Surrogate-model predictions

## hexagonal Hf3Al3C5(0001)/tetragonal Ta2Ni(211)
ML-predicted r2SCAN+rVV10 results
W_sep: 3.6 J/m^2

## Fm-3m TaN(100) on P4/mcc TaTe4(100)
ML-predicted r2SCAN+rVV10 results
W_sep: 1 J/m^2

## hexagonal Tc(10-11)/hexagonal CdSe(10-10)
ML-predicted r2SCAN+rVV10 results
remark: this method failed a lab check: work of separation
W_sep: 1.8 J/m^2

## Fddd TiGe2(111) on P21/c HfO2(111)
ML-predicted r2SCAN+rVV10 results
remark: this method failed a lab check: work of separation
W_sep: 0.9 J/m^2